Approximate values from a learned model for possibly hypothetical materials (not first-principles results)

Calculations on monoclinic VTiScNdO$_{6}$ (space group No. 12) with ML-DFT (r2SCAN) yield an electron effective mass of 2.8 m_e.

Calculations on Cs2RbMg3I6Br3 (space group Pm-3m) with ML-r²SCAN+rVV10 yield an electron effective mass of 0.29 m_e.

With ML-r²SCAN+rVV10, we obtain for Na2Th2AlBi2B3O14 (space group P-1) an electron effective mass of 1.54 m_e.

With ML-r²SCAN+rVV10, we obtain for hexagonal NpRb$_{3}$Se$_{4}$ (space group No. 188) an electron effective mass of 4.7 m_e.

With ML-r²SCAN+rVV10, we obtain for orthorhombic PtRbKSe$_{2}$ (space group No. 44) an electron effective mass of 0.70 m_e.

With ML-r²SCAN+rVV10, we obtain for orthorhombic TlNa$_{9}$Cl$_{10}$ (space group No. 65) an electron effective mass of 1.04 m_e.

With ML-r²SCAN+rVV10, we obtain for Y6Te4Se2S3 (space group C2/m) an electron effective mass of 0.55 m_e.

Calculations on monoclinic FeCr$_{4}$Ce$_{2}$BaS$_{11}$ (space group No. 12) with ML-r²SCAN+rVV10 yield an electron effective mass of 4.5 m_e.

With ML-r²SCAN+rVV10, we obtain for orthorhombic Mn$_{2}$SrRbGeBr$_{9}$ (space group No. 57) an electron effective mass of 1.56 m_e.

With ML-DFT (r2SCAN), we obtain for Mg2Ta2Zn2O9 (space group Pna21) an electron effective mass of 1.39 m_e.

With ML-DFT (r2SCAN), we obtain for monoclinic Al$_{2}$LaBa$_{3}$O$_{8}$ (space group No. 13) an electron effective mass of 5.2 m_e.

With ML-r²SCAN+rVV10, we obtain for orthorhombic AcSr$_{3}$Sb$_{2}$N (space group No. 71) an electron effective mass of 0.272 m_e.

With ML-DFT (r2SCAN), we obtain for monoclinic RbZnH$_{2}$Se$_{2}$O$_{6}$Cl (space group No. 13) an electron effective mass of 1.54 m_e.

Calculations on PbBi2Se2S2 (space group R-3m) with ML-r²SCAN+rVV10 yield an electron effective mass of 0.178 m_e.

Calculations on monoclinic MnFeRbO$_{6}$ (space group No. 5) with ML-r²SCAN+U yield an electron effective mass of 7.9 m_e.

Calculations on triclinic Si$_{3}$Ti$_{3}$Sb$_{2}$O$_{16}$ (space group No. 1) with ML-r²SCAN+U yield an electron effective mass of 10.3 m_e.

Calculations on rhombohedral LuLa$_{3}$O$_{6}$ (space group No. 148) with ML-DFT (r2SCAN) yield an electron effective mass of 0.59 m_e.

Calculations on tetragonal CaSbAsO$_{6}$ (space group No. 119) with ML-r²SCAN+rVV10 yield an electron effective mass of 0.43 m_e.

Calculations on orthorhombic CsClO$_{2}$F$_{2}$ (space group No. 63) with ML-DFT (r2SCAN) yield an electron effective mass of 3.8 m_e.

With ML-DFT (r2SCAN), we obtain for orthorhombic W$_{3}$Sr$_{5}$O$_{14}$ (space group No. 41) an electron effective mass of 1.70 m_e.

With ML-DFT (r2SCAN), we obtain for PbBiOF3 (space group P4/nmm) an electron effective mass of 0.56 m_e.

Calculations on VHSbO4·H2O (space group P21) with ML-r²SCAN+U+rVV10 yield an electron effective mass of 4.3 m_e.

With ML-DFT (r2SCAN), we obtain for rhombohedral In$_{2}$CaAs$_{2}$O$_{7}$ (space group No. 155) an electron effective mass of 1.06 m_e.

Calculations on triclinic Al$_{4}$Ba$_{3}$O$_{9}$ (space group No. 2) with ML-DFT (r2SCAN) yield an electron effective mass of 0.45 m_e.